tI16-B2CO was studied in ML-r²SCAN shifted to the HSE06 gap, where its ordinary refractive index at 589 nm equals 2.38. Within ML-r2SCAN, La12CoTe4Os (P2_1/m) is found to have an imaginary part of the dielectric constant due to interband transitions at 3 eV of 10.0.